Estimates, from a fitted model

Pr9Os5O5 — ML-estimated heat of formation: -1.60 eV atom⁻¹
Furthermore, KGa(GeO3)2 exhibits an ML-estimated volume per atom of 13.42 Å³.
A: K2CdSe1.75Sn0.25O6 has an ML-estimated band gap of 4.35 eV.
Exercise 4. Use the fact that the ML-estimated bulk modulus of TbHfS is 101 GPa.
// GeSb4Se4S3 (P-3m1, trigonal): ML-estimated lattice constant a is 3.834 angstroms
Gd2MgAl2O7: ML-estimated Poisson's ratio = 0.24
Input parameters for Sn0.2Ge0.8Se: ML-estimated energy gap = 0.63 electron volts